VMoMn3P5 in P21/m | ML-r²SCAN+rVV10 | lead of parallel spins over the best other order -32 meV per magnetic atom